I-42m Cu2HgSiTe4(110) on I-4 InPS4(100) was studied in ML-r2SCAN+rVV10 with HSE06 band edges, where its valence offset (film less substrate) equals 1.88 eV.
Within ML-r2SCAN+rVV10 with HSE06 band edges, R-3m RbDyO2(0001) on I41/amd ZrSiO4(110) (remark: 4f levels left out) is found to have a valence offset (film less substrate) of 4.98 eV.
R-3m CdCl2(0001) on Fd-3m ZnAl2O4(100) was studied in ML-r2SCAN+rVV10 with HSE06 band edges, where its valence offset (film less substrate) equals -0.18 eV.
Ag2MoO4(110)/LaP(100) was studied in ML-r2SCAN+rVV10 with HSE06 band edges, where its valence offset (film less substrate) equals -1.81 eV.
CdTe(110)/Ba3V2O8(01-12) was studied in ML-r2SCAN+rVV10 with HSE06 band edges, where its valence offset (film less substrate) equals 2.57 eV.
P42/mnm SnO2(110) on P42/ncm AuI(001) was studied in ML-r2SCAN+rVV10 with HSE06 band edges, where its valence offset (film less substrate) equals -2.98 eV.
Fm-3m Li3Sb(100) on Fd-3m ZnAl2O4(100) was studied in ML-r2SCAN+rVV10 with HSE06 band edges, where its valence offset (film less substrate) equals 4.22 eV.
Within ML-r2SCAN+rVV10 with HSE06 band edges, Fm-3m Na2O(111) on I41/a CaMoO4(101), fit 4 is found to have a valence offset (film less substrate) of 2.15 eV.
CaSe(100)/ZnIn2Te4(100) was studied in ML-r2SCAN+rVV10 with HSE06 band edges, where its valence offset (film less substrate) equals 0.70 eV.
ErAuSn(110)/AlGaAs2(100) [zincblende (110)] was studied in ML-r2SCAN+rVV10 with HSE06 band edges (remark: 4f levels left out), where its valence offset (film less substrate) equals 0.97 eV.
Within ML-r2SCAN+rVV10 with HSE06 band edges, P43212 Y2Ge2O7(100) on Fm-3m PbS(100) is found to have a valence offset (film less substrate) of -4.18 eV.
Within ML-r2SCAN+rVV10 with HSE06 band edges, CaWO4(001)/SiC(111)B (F-43m), coincidence cell 2 is found to have a valence offset (film less substrate) of -3.41 eV.
Within ML-r2SCAN+rVV10 with HSE06 band edges, Pnma Ca3SiO(110) on R-3c NaNO3(0001) is found to have a valence offset (film less substrate) of 4.83 eV.
Within ML-r2SCAN+rVV10 with HSE06 band edges, tetragonal ZrO2(101)/WSe2(0001) is found to have a valence offset (film less substrate) of -2.93 eV.
BaSiO3(001)/BaTe3(101), coincidence cell 2 was studied in ML-r2SCAN+rVV10 with HSE06 band edges, where its valence offset (film less substrate) equals -2.18 eV.
rhombohedral Ga2O3(0001)/LaCuOS(102) was studied in ML-r2SCAN+rVV10 with HSE06 band edges, where its valence offset (film less substrate) equals -2.88 eV.
Within ML-r2SCAN+rVV10 with HSE06 band edges, BP(110)/Cu2ZnSnS4(100) is found to have a valence offset (film less substrate) of 0.00 eV.
LiNbO3(11-20)/CdSnAs2(110) was studied in ML-r2SCAN+rVV10 with HSE06 band edges, where its valence offset (film less substrate) equals -3.77 eV.
Within ML-r2SCAN+rVV10 with HSE06 band edges, NiF2(101)/CaPdF6(01-12) is found to have a valence offset (film less substrate) of 1.40 eV.
Within ML-r2SCAN+rVV10 with HSE06 band edges, Cmcm Sr3Sn2O7(100) on I-42d CuGaS2(101), fit 2 is found to have a valence offset (film less substrate) of -1.55 eV.
KCuO2(110)/Si(100) was studied in ML-r2SCAN+rVV10 with HSE06 band edges, where its valence offset (film less substrate) equals -1.96 eV.
Fd-3m ZnCr2O4(100) on Pnma LaGaO3(100), fit 2 was studied in ML-r2SCAN+rVV10 with HSE06 band edges, where its valence offset (film less substrate) equals 1.10 eV.
Within ML-r2SCAN+rVV10 with HSE06 band edges, SrZnO2(001)/BaZnF4(010) is found to have a valence offset (film less substrate) of 2.92 eV.
Within ML-r2SCAN+rVV10 with HSE06 band edges, Y2GeO5(110)/KAgO(110) is found to have a valence offset (film less substrate) of -1.21 eV.